# Machine-learning estimates (not simulated directly)

Task: estimate the ML-r2SCAN+rVV10 with HSE06 band edges result for NaYS$_{2}$ (0001) [R$\bar{3}$m] on top of Ge (111) [Fd$\bar{3}$m], lattice match 2.
Answer: valence band step from Ge to NaYS$_{2}$ -0.7 eV

Q: What does ML-r2SCAN+rVV10 with HSE06 band edges give for GaAs (110) [F$\bar{4}$3m] on top of GeAsSe (001) [Pnna]?
A: The valence band step from GeAsSe to GaAs is 1.0 eV.